Values estimated by a neural network for possibly hypothetical materials (not calculations)

ML-r2SCAN+rVV10 with HSE06 band edges predicts that Fm-3m TiN(100) on R-3c PrAlO3(10-14) (remark: this method failed a lab check; 4f levels left out) has a Schottky barrier Φn of 0.89 eV.

ML-r2SCAN+rVV10 with HSE06 band edges predicts that Fm-3m Ag(100) on Fm-3m MgS(100), fit 2 (remark: this method failed a lab check) has a Schottky barrier Φn of 1.38 eV.